monoclinic Tm$_{2}$MgIrO$_{6}$ (No. 14) | ML-PBEsol+U | static k value: 17.9
SrW2O7 (P-1) | ML-DFT (r2SCAN) | static k value: 20.4